A fitted model's guesses for possibly hypothetical materials

Formula	Space group	Theory	Shear modulus [GPa]
nickel iridium telluride (Ni2IrTe)	No. 65	ML-r2SCAN	34